Estimates from a network trained on simulations for possibly hypothetical materials

crystal; symmetry; theory; result
La1 Rb3 S6 Y2; #12; ML-r²SCAN; electronic permittivity by r2SCAN 4.41
Al3V5Ga2O20; Ibam; ML-HSE; electronic permittivity 3.53
Ge1 Pb1 Se4; #112; ML-HSE; electronic permittivity 8.2
Ca3 Co3 Cr1 La2 O14; #143; ML-HSE; electronic permittivity 6.71
Na2 O6 Te1 Zn2; #20; ML-r²SCAN; electronic permittivity 3.23
Ca1 O4 S1; #82; ML-r²SCAN; electronic permittivity 2.16
Au2 Ga5 Na3 Se20 Zn10; #14; ML-r²SCAN; electronic permittivity 6.58
LaTaO4; C2/m; ML-HSE; electronic permittivity 3.84
C4 Ca7 O16 Sr1; #3; ML-r²SCAN; electronic permittivity 3.00
Be2 N3 Ta1; #36; ML-r²SCAN; electronic permittivity by r2SCAN 5.98
Be1 La1 Se2; #8; ML-r2SCAN and r2SCAN+rVV10; electronic permittivity 9.0
Ag3 Ca1 O30 Ta11; #146; ML-HSE06, on the structure from r2SCAN+U; electronic permittivity in HSE06 4.76
Cl1 Cu1 H1 O4; #62; ML-r2SCAN+rVV10 and HSE06; electronic permittivity 3.08
Be4 Cd1 Ce1 Li2 S8; #2; ML-r²SCAN; electronic permittivity 5.99
Hf3 Ni1 S6; #62; ML-r²SCAN; electronic permittivity by r2SCAN 12.1
Dy3LuGa2O9; Cc; ML-r²SCAN; electronic permittivity by r2SCAN 4.02
Cr2 O6 W1; #162; ML-HSE; electronic permittivity 6.17
Fe1 Ga3 Mn4 O12; #2; ML-HSE; electronic permittivity 4.97
F3 H1 Mn2; #164; ML-r2SCAN+U and HSE06; electronic permittivity 2.59
Co3 H2 O10 Sr1 V2; #166; ML-HSE; electronic permittivity 3.85
Na5Rh3F14; P4/mnc; ML-HSE; electronic permittivity 2.32
Mg3SbI3; Pmmm; ML-r²SCAN; electronic permittivity by r2SCAN 5.33
Bi2SeS2; C2/m; ML-r²SCAN; electronic permittivity 11.3
Cs3Si3TeAs3Se2; Cmc21; ML-HSE; electronic permittivity 5.07
F1 O4 Se1 W1; #15; ML-HSE; electronic permittivity 3.82
Na4 O7 P2; #164; ML-r²SCAN; electronic permittivity by r2SCAN 2.25
Ge2 Hf1 Mg2 O12 Zr3; #5; ML-r²SCAN; electronic permittivity by r2SCAN 4.27
Ag6 Ca14 Ge6 Se10 Te13; #14; ML-r²SCAN; electronic permittivity 9.5
In2 Se4 Zn1; #227; ML-r²SCAN; electronic permittivity by r2SCAN 8.2
EuOF; F-43m; ML-HSE; electronic permittivity 3.35
Ca1 P2 S2 Sn2; #186; ML-HSE; electronic permittivity 7.69
O5 Sr2 Te1; #15; ML-r²SCAN; electronic permittivity 3.43